Surrogate-model predictions

{"compound": "ThN(111) (Fm-3m)/NiSi(001) (Pnma)", "method": "surrogate r2SCAN+rVV10", "interface separation energy [J m⁻²]": 3.34}
{"compound": "P63/mmc Ta2GaC(0001) on Im-3m Nb(110)", "method": "surrogate r2SCAN+rVV10", "interface separation energy [J m⁻²]": 5.4}
{"compound": "SrMg2N2(0001) (P-3m1)/MgF2(110) (P42/mnm)", "method": "surrogate r2SCAN+rVV10", "interface separation energy [J m⁻²]": 0.69}
{"compound": "Cu(100) (Fm-3m)/Ni(110) (Fm-3m)", "method": "surrogate r2SCAN+rVV10", "interface separation energy [J m⁻²]": 3.42}
{"compound": "AlInN2(010) (Pmc21) [wurtzite (10-10)]/BaMoO4(101) (I41/a)", "method": "surrogate r2SCAN+rVV10", "interface separation energy [J m⁻²]": 0.73}
{"compound": "Co2B(211) (I4/mcm)/Ta2C(0001) (P-3m1)", "method": "surrogate r2SCAN+rVV10", "interface separation energy [J m⁻²]": 5.57}
{"compound": "Na(110)/AlN(11−20) (wurtzite structure) stack", "method": "surrogate r2SCAN+rVV10", "remark": "this method failed its lab check", "work of interfacial separation per unit area [J m⁻²]": 0.82}
{"compound": "Pm-3m FeNi3(111) on R-3m YOF(0001)", "method": "surrogate r2SCAN+rVV10", "remark": "this method failed a lab check: work of separation", "interface separation energy [J m⁻²]": 0.58}
{"compound": "PdCoO2(0001) (R-3m)/TaO2(100) (P42/mnm)", "method": "surrogate r2SCAN+rVV10", "interface separation energy [J m⁻²]": 2.92}
{"compound": "Co2Al9(101) (P21/c)/Ti5Al2C3(0001) (R-3m)", "method": "surrogate r2SCAN+rVV10", "interface separation energy [J m⁻²]": 4.11}
{"compound": "PdGa(100) (P213)/HfSiS(001) (P4/nmm)", "method": "surrogate r2SCAN+rVV10", "interface separation energy [J m⁻²]": 0.96}
{"compound": "Fm-3m BaF2(111) on R-3 MgPSe3(0001)", "method": "surrogate r2SCAN+rVV10", "interface separation energy [J m⁻²]": 0.24}